Machine-learning estimates, not calculations

## monoclinic HfO2 (P21/c), interstitial Co next to interstitial N
surrogate HSE results
remark: shallow levels aren't counted
E_CBM - E(+6/+5): 5.22 eV

## CuAu-I ordered InGaAs2 (P-4m2), Mg on In's site next to interstitial vanadium (V, which isn't a vacancy), an ordered alloy
ML-predicted HSE results
remark: shallow levels aren't counted
E(+1/0) - E_VBM: 0.6 eV